Crystal  Symmetry  Case  Functional  Remark  Result
tetragonal Hf16Ta3NbN16  P4/mmm, #123  (2 0 1) slab  ML-RPBE  -  RPBE adsorption energy of CO -2.2 eV
Sm (0001) (P63/mmc)/BaPdS2 (010) (Cmcm)  -  -  ML-r²SCAN+rVV10 with HSE06 band edges  this method failed a lab check; 4f levels left out  electron Schottky barrier 0.0 eV